InPt/a-Al2O3 gate stack, with 2 O/nm² at the interface
functional: ML-r2SCAN
remark: a learned potential made the glass
unrelaxed work of separation: 1.9 J/m²

LuIn/a-HfO2 gate stack
functional: ML-r2SCAN
remark: a learned potential made the glass
unrelaxed work of separation: 3.0 J/m²

BaGa on amorphous HfSiO4 with 7 O/nm² between them
functional: ML-r2SCAN
remark: a learned potential made the glass
unrelaxed work of separation: 2.2 J/m²

largely disordered MoAu/a-HfO2 gate stack, with 7 O/nm² at the interface
functional: ML-r2SCAN
remark: a learned potential made the glass
unrelaxed work of separation: 2.9 J/m²

Zr3Al/a-Al2O3 gate stack
functional: ML-r2SCAN
remark: a learned potential made the glass
unrelaxed work of separation: 2.9 J/m²

largely disordered Sc3Ti on amorphous ZrO2 with 7 O/nm² between them
functional: ML-r2SCAN
remark: a learned potential made the glass
unrelaxed work of separation: 4.1 J/m²

Nb3Au/a-SiO2 gate stack
functional: ML-r2SCAN
remark: a learned potential made the glass
unrelaxed work of separation: 1.0 J/m²

FeW on amorphous HfO2
functional: ML-r2SCAN
remark: a learned potential made the glass
unrelaxed work of separation: 2.9 J/m²